At the ML-r2SCAN+rVV10 level, RbCeTeSe in R3m shows a hole mass of 18.4 m_e.

At the ML-r2SCAN level, PuAg2Li2Se4 in C2/m shows a hole mass of 1.04 m_e.

At the ML-r2SCAN level, Na2Ag3F8 in P-1 shows a hole mass of 14.3 m_e.

According to ML-r2SCAN, RhAgSiS4 in Pna21 has a hole mass of 1.90 m_e.

At the ML-r2SCAN+U+rVV10 level, CoLiCs2I6 in P-3m1 shows a hole mass of 1.20 m_e.

According to ML-r2SCAN, CoCe6Si6S23 in P2/m has a hole mass of 24.9 m_e.

At the ML-r2SCAN+U level, FeCa3SrSbO8 in Cmmm shows a hole mass of 3.01 m_e.

At the ML-r2SCAN level, AuNaSe3S in P21/m shows a hole mass of 1.00 m_e.

According to ML-r2SCAN, KAlB4H16 in Fddd has a hole mass of 4.8 m_e.

According to ML-r2SCAN+rVV10, NaGeP in R3m has a hole mass of 0.49 m_e.

According to ML-r2SCAN+rVV10, MgCs2Cl2F2 in I4/mmm has a hole mass of 3.7 m_e.

According to ML-r2SCAN, NpCrSr2Se6 in C2/m has a hole mass of 1.19 m_e.

At the ML-r2SCAN level, Zn2BaCs2O4 in C2/m shows a hole mass of 4.4 m_e.

According to ML-r2SCAN, AgBa2LiO4 in P4/mmm has a hole mass of 1.57 m_e.

At the ML-r2SCAN+rVV10 level, OsCsH2Br8 in P-1 shows a hole mass of 3.4 m_e.

According to ML-r2SCAN, Zr4TlAg7O12 in F-43m has a hole mass of 2.04 m_e.